Learned estimates of DFT results.

At the ML-r2SCAN+rVV10 level, C20H36Ga2 [P-1] shows a mean sound speed of 2.2 km/s.
At the ML-r2SCAN+U level, Sr4ZrMo3O12 [#71] shows a mean sound speed of 4.4 km/s.
According to ML-r2SCAN, Sc5TiIn2 [Amm2] has a mean sound speed of 3.4 km/s.
At the ML-r2SCAN level, RbTmO2 [#166] shows a mean sound speed of 3.1 km/s.
At the ML-r2SCAN level, PtV2Ru [#71] shows a mean sound speed of 3.4 km/s.
According to ML-r2SCAN, Ba2Zr2Mn4InGa [#21] has a mean sound speed of 2.4 km/s.
At the ML-r2SCAN level, Ta6(UO6)(O2) [#148] shows a mean sound speed of 3.3 km/s.
At the ML-r2SCAN level, NbFe3Ga2B2 [#156] shows a mean sound speed of 4.0 km/s.
At the ML-r2SCAN level, manganese diphosphide (MnP2) [#33] shows a mean sound speed of 5.1 km/s.
According to ML-r2SCAN, Ba4Ag3 [#166] has a mean sound speed of 1.4 km/s.
According to ML-r2SCAN, Ba3Ga4Ge4 [#10] has a mean sound speed of 2.7 km/s.
At the ML-r2SCAN level, LaAlGa [#109] shows a mean sound speed of 3.4 km/s.
According to ML-r2SCAN, SrNiGe2 [#63] has a mean sound speed of 3.0 km/s.
According to ML-r2SCAN, Zr3Ti14Mn14C22 [P1] has a mean sound speed of 5.2 km/s.
At the ML-r2SCAN level, Ca2Pd2Zn3 [#12] shows a mean sound speed of 2.4 km/s.
According to ML-r2SCAN+rVV10, Li3TaSe4 [#215] has a mean sound speed of 1.4 km/s.
According to ML-r2SCAN, BaCu4Ga2 [#140] has a mean sound speed of 2.2 km/s.
According to ML-r2SCAN+rVV10, MgH10As4O16 [P-1] has a mean sound speed of 2.8 km/s.
At the ML-r2SCAN level, IrPt3Re2 [#123] shows a mean sound speed of 2.9 km/s.
According to ML-r2SCAN, NiPd3Cu4 [#123] has a mean sound speed of 2.5 km/s.
According to ML-r2SCAN, Sc6GaAs2S3 [#12] has a mean sound speed of 4.1 km/s.
At the ML-r2SCAN level, Zr6RhSe2 [#8] shows a mean sound speed of 3.2 km/s.
At the ML-r2SCAN level, Sr2IrAl2 [#12] shows a mean sound speed of 2.3 km/s.
At the ML-r2SCAN level, Ti4O3N2 [#12] shows a mean sound speed of 5.6 km/s.